1L α-In2Se3 (octahedral In down) on an IrTe2 electrode
functional: ML-r²SCAN+rVV10 with HSE06 band edges
remark: this method failed a lab check
ΦBn: -0.2 eV

SmMnO3 (Pnma)
functional: ML-r²SCAN+U and HSE06
total (electronic + ionic) dielectric constant: 17

Ga3IrLa15Rh17 (R3m)
functional: ML-DFT-r2SCAN
plasma energy ħω_p: 2.3 eV

Co2La6Ni (P-31m)
functional: ML-r²SCAN+rVV10
bulk modulus K: 28 GPa